Properties predicted by machine learning for known or invented materials (not first-principles results):

Q: What does ML-r2SCAN+rVV10 give for BaAu2YbTe4 [I222]?
A: The Poisson ratio is 0.333.

Q: What does ML-r²SCAN give for Ti$_3$SiCN [P$\bar{3}$m1, no. 164]?
A: The Poisson ratio is 0.211.

Task: estimate the ML-r²SCAN result for ZrPdPtSn [F$\bar{4}$3m, no. 216].
Answer: Poisson ratio 0.440

Q: What does ML-r2SCAN+U+rVV10 give for K$_2$NiRhF$_6$ [I4/mmm, no. 139]?
A: The Poisson ratio is 0.315.

Task: estimate the ML-r²SCAN result for Mg$_5$Ta$_2$Hg$_2$Pt$_9$ [P4/mmm, no. 123].
Answer: Poisson ratio 0.326

Q: What does ML-r²SCAN give for Ba2SrIrO6 [Fm-3m]?
A: The Poisson ratio is 0.323.

Task: estimate the ML-r²SCAN result for La$_3$AlO$_5$ [P4/mmm, no. 123].
Answer: Poisson ratio 0.287

Task: estimate the ML-r²SCAN result for Ba2CaGa2N4 [Pnna].
Answer: Poisson ratio 0.310

Task: estimate the ML-r²SCAN result for SrCu2TaMo [I4mm].
Answer: Poisson ratio 0.308

Task: estimate the ML-r²SCAN result for V$_8$Co$_3$Ru$_6$ [C2/m, no. 12].
Answer: Poisson ratio 0.313

Task: estimate the ML-r2SCAN+rVV10 result for IrSn$_2$Te$_6$ [C2/m, no. 12].
Answer: Poisson ratio 0.277

Task: estimate the ML-r²SCAN result for La$_8$GaSi$_5$ [I$\bar{4}$, no. 82].
Answer: Poisson ratio 0.303

Task: estimate the ML-r²SCAN result for SrAg$_2$ZrF$_8$ [Pmmm, no. 47].
Answer: Poisson ratio 0.352

Task: estimate the ML-r²SCAN result for Y$_2$Cu$_6$Ge$_3$ [P$\bar{6}$2m, no. 189].
Answer: Poisson ratio 0.319

Q: What does ML-r²SCAN give for MoTi [Cmmm]?
A: The Poisson ratio is 0.375.

Task: estimate the ML-r²SCAN result for MgDy$_2$Rh$_3$ [P4/mmm, no. 123].
Answer: Poisson ratio 0.318